Learned estimates of DFT results for possibly hypothetical materials (not simulated directly).

Within ML-HSE06 + SOC, InP/MgS0.375Se0.625 on In0.625Al0.375As(001) (remark: this method failed a lab check) is found to have a valence band step from MgS$_{0.375}$Se$_{0.625}$ to InP of 1.45 eV.